Estimated by a model fitted to DFT

With ML-predicted r2SCAN+rVV10, we obtain for a NiO (100)/CuFeO2 (01-12) stack a work of separation (WoS) of 1.91 J/m². With ML-predicted r2SCAN+rVV10, we obtain for P6/mmm LaGa2(10-12) on Cmcm FeAl6(100) a work of separation (WoS) of 2.01 J/m². Calculations on a HoHg (111)/YPtSb (110) stack with ML-predicted r2SCAN+rVV10 (remark: this method failed a lab check: work of separation) yield a work of separation (WoS) of 2.18 J/m². Calculations on a TiTc (110)/Ru (10-11) stack with ML-predicted r2SCAN+rVV10 yield a work of separation (WoS) of 5.68 J/m². With ML-predicted r2SCAN+rVV10, we obtain for P63/mmc Hf(10-10) on C2/c BiVO4(11-1) (remark: this method failed a lab check: work of separation) a work of separation (WoS) of 3.28 J/m². Calculations on an Ir2P (110)/YGe (001) stack with ML-predicted r2SCAN+rVV10 yield a work of separation (WoS) of 2.74 J/m². With ML-predicted r2SCAN+rVV10, we obtain for a Lu (0001)/AlB2-type YSi2 (11-20) stack a work of separation (WoS) of 2.47 J/m². With ML-predicted r2SCAN+rVV10, we obtain for Fm-3m SrS(100) on P-3m1 Ba3MgNb2O9(10-12) a work of separation (WoS) of 0.81 J/m². With ML-predicted r2SCAN+rVV10, we obtain for a ZrIr3 (100)/MoSe2 (0001) stack (remark: this method failed a lab check: work of separation) a work of separation (WoS) of 1.81 J/m². Calculations on a TaSi2 (0001)/Mg3Sb2 (0001) stack with ML-predicted r2SCAN+rVV10 (remark: this method failed a lab check: work of separation) yield a work of separation (WoS) of 1.89 J/m². With ML-predicted r2SCAN+rVV10, we obtain for Pd (001)/Ti-terminated 211 MAX-structured Ti2AlC (0001) (remark: this method has passed no lab check, and failed one on pairs that react) an interfacial cleavage energy of 5.84 J/m². With ML-predicted r2SCAN+rVV10, we obtain for an Ag (100)/TaN (10-11) [P-62m] stack a work of separation (WoS) of 2.01 J/m². With ML-predicted r2SCAN+rVV10, we obtain for P6/mmm TaB2(10-11) on Fd-3m ZnGa2O4(110) (remark: this method failed a lab check: work of separation) a work of separation (WoS) of 1.46 J/m². Calculations on a Zr3Te (110)/Ca3SnO (110) stack with ML-predicted r2SCAN+rVV10 (remark: this method failed a lab check: work of separation) yield a work of separation (WoS) of 1.49 J/m². With ML-predicted r2SCAN+rVV10, we obtain for a GaSb (100)/BaH2 (001) stack a work of separation (WoS) of 0.89 J/m². With ML-predicted r2SCAN+rVV10, we obtain for a ZrMo2 (100)/SrCuAs (10-10) stack (remark: this method failed a lab check: work of separation) a work of separation (WoS) of 2.37 J/m². With ML-predicted r2SCAN+rVV10, we obtain for a Co2AlSi2 (01-11)/NaLuS2 (10-14) stack (remark: this method failed a lab check: work of separation) a work of separation (WoS) of 0.83 J/m². With ML-predicted r2SCAN+rVV10, we obtain for Pm-3n W(100) on P213 PtAl(111) a work of separation (WoS) of 4.68 J/m². Calculations on Im-3m Li(100) on Pm-3n Mo3Ge(100) with ML-predicted r2SCAN+rVV10 yield a work of separation (WoS) of 2.24 J/m². Calculations on a MgAg (110)/V3B2 (201) stack with ML-predicted r2SCAN+rVV10 yield a work of separation (WoS) of 2.83 J/m². Calculations on an YSe (100)/GaAs (110) stack with ML-predicted r2SCAN+rVV10 (remark: this method failed a lab check: work of separation) yield a work of separation (WoS) of 1.08 J/m². Calculations on P-6m2 LiPd(0001) on P21/c PrCuS2(001) with ML-predicted r2SCAN+rVV10 (remark: this method failed a lab check: work of separation) yield a work of separation (WoS) of 1.49 J/m². With ML-predicted r2SCAN+rVV10, we obtain for an Ir4Si5 (100)/Ge (111) stack (remark: this method failed a lab check: work of separation) a work of separation (WoS) of 2 J/m². With ML-predicted r2SCAN+rVV10, we obtain for a K2HgO2 (001)/Sc2Si2O7 (110) stack a work of separation (WoS) of 0.33 J/m².